Estimated by a model fitted to DFT

{"formula": "monoclinic Ga2O3", "case": "Mo-on-Ga substitution in the first coordination shell of Be substituting for Ga", "xc": "ML-HSE06", "remark": "shallow levels aren't counted", "transition level above valence band (+2/+1) [eV]": 1.79}
{"formula": "α-quartz SiO2", "case": "Ge_Si-Cr_i complex", "xc": "ML-predicted HSE06", "remark": "shallow levels aren't counted", "position of the 0/-1 level above the VBM [eV]": 7.02}
{"formula": "hexagonal La2O3", "case": "complex of one S atom in place of a host O atom and the Ca_La substitutional defect at nearest-neighbour separation", "xc": "ML-estimated HSE06", "remark": "shallow levels aren't counted", "location of ε(+3/+1) above the valence band edge [eV]": 1.73}
{"formula": "zircon-type HfSiO4", "case": "Ti substituting for Hf beside N substituting for O", "xc": "ML-HSE06", "remark": "shallow levels aren't counted", "+5/+3 ionization level above the VBM [eV]": 0.83}
{"formula": "bulk 2H-MoS2", "case": "Sn_Mo-V_Mo complex", "xc": "ML-HSE06", "remark": "shallow levels aren't counted", "-1/-2 thermodynamic level (from VBM) [eV]": 0.49}
{"formula": "monoclinic HfO2", "case": "Ta on Hf's site next to Te on O's site", "xc": "ML-HSE06", "remark": "shallow levels aren't counted", "transition level above valence band (-1/-3) [eV]": 5.58}
{"formula": "C", "sg": "Fd-3m", "case": "Ga occupying one C site in the first coordination shell of interstitial Cl", "xc": "surrogate HSE06", "remark": "shallow levels aren't counted", "E(0/-1) − E_VBM [eV]": 4.15}
{"formula": "orthorhombic Si2N2O", "case": "Al_Si substitutional defect next to one Lu atom in place of a host Si atom", "xc": "estimated HSE06", "remark": "shallow levels aren't counted", "transition level for -1/-2 relative to the VBM [eV]": 2.38}
{"formula": "wurtzite GaN", "case": "Na occupying one Ga site and one Sb atom in place of a host Ga atom side by side", "xc": "surrogate HSE06", "remark": "shallow levels aren't counted", "location of ε(+1/0) above the valence band edge [eV]": 0.47}
{"formula": "zinc-blende InP", "case": "substitutional Be on the In site immediately neighbouring one Mn atom in place of a host In atom", "xc": "ML-HSE06", "remark": "shallow levels aren't counted", "-1/-2 thermodynamic level (from VBM) [eV]": 0.79}
{"formula": "fluorite CaF2", "case": "substitutional aluminum on the calcium sublattice next to substitutional lutetium on the calcium sublattice", "xc": "ML-predicted HSE06", "remark": "shallow levels aren't counted", "ε(+2/0) referenced to the valence band edge [eV]": 8.04}
{"formula": "diamond cubic Si", "sg": "Fd-3m", "case": "Br_Si-Te_Si pair", "xc": "ML-HSE06", "remark": "shallow levels aren't counted", "ε(+2/+1) referenced to the valence band edge [eV]": 0.48}
{"formula": "2H-WSe2", "case": "nearest-neighbor pair of an extra, interstitial Na atom and a Li interstitial", "xc": "surrogate HSE06", "remark": "shallow levels aren't counted", "position of the +2/0 level above the VBM [eV]": 1.41}
{"formula": "argutite (GeO2)", "case": "nearest-neighbor pair of an extra, interstitial H atom and substitutional Ca on the Ge sublattice", "xc": "ML-predicted HSE06", "remark": "shallow levels aren't counted", "transition level above valence band (0/-1) [eV]": 1}
{"formula": "zinc-blende GaAs", "sg": "F-43m", "case": "complex of an interstitial H atom and Li at an interstitial site at nearest-neighbour separation", "xc": "ML-HSE06", "remark": "shallow levels aren't counted", "energy of the +2/0 transition above the valence band top [eV]": 0.39}
{"formula": "beta-Si3N4", "sg": "P63/m", "case": "Sb on the Si sublattice and Hf substituting for Si on neighbouring sites", "xc": "ML-predicted HSE06", "remark": "shallow levels aren't counted", "transition level above valence band (+1/-1) [eV]": 3.36}
{"formula": "4H-SiC", "case": "complex of a Si atom occupying a C site and a vacant C site", "xc": "ML-predicted HSE06", "remark": "shallow levels aren't counted", "E(+1/0) − E_VBM [eV]": 1.52}
{"formula": "α-Al2O3", "case": "substitutional Sn on the Al sublattice beside substitutional Se on the O sublattice", "xc": "ML-HSE06", "remark": "shallow levels aren't counted", "transition level above valence band (+2/+1) [eV]": 1.25}
{"formula": "ZnTe", "sg": "F-43m", "case": "Mg on the Zn sublattice next to substitutional F on the Te site", "xc": "ML-HSE06", "remark": "shallow levels aren't counted", "transition level for +1/-1 relative to the VBM [eV]": 1.52}
{"formula": "HfZrO4", "sg": "Pc", "case": "Al_Hf-F_i complex, an ordered alloy", "xc": "ML-estimated HSE06", "remark": "shallow levels aren't counted", "ε(0/-2) above the valence band maximum [eV]": 1.77}
{"formula": "wurtzite AlN", "case": "B_Al substitutional defect next to Fe at a site normally held by Al", "xc": "surrogate HSE06", "remark": "shallow levels aren't counted", "thermodynamic charge transition level (+1/0) from the valence band [eV]": 0.71}
{"formula": "bixbyite Y2O3", "case": "F_O-Ta_Y pair", "xc": "ML-HSE06", "remark": "shallow levels aren't counted", "(+2/+1) level measured from the valence band maximum [eV]": 4.37}
{"formula": "bixbyite In2O3", "case": "substitutional Be on the In site next to one Ga atom in place of a host In atom", "xc": "surrogate HSE06", "remark": "shallow levels aren't counted", "(0/-1) level measured from the valence band maximum [eV]": 1.27}
{"formula": "alpha-Ge", "case": "silicon substitutional next to a vanadium interstitial defect", "xc": "ML-predicted HSE06", "remark": "shallow levels aren't counted", "(+2/+1) thermodynamic transition level above the valence band edge [eV]": 0.2}